{"formula": "Rb4RuO4", "sg": "I4/m", "xc": "ML-r²SCAN", "ΔHf [eV atom⁻¹]": -1.35}
{"formula": "InAs(110)/WB interface", "xc": "ML-r2SCAN with HSE06 band edges", "remark": "this method failed a lab check", "electron Schottky barrier [eV]": -0.60}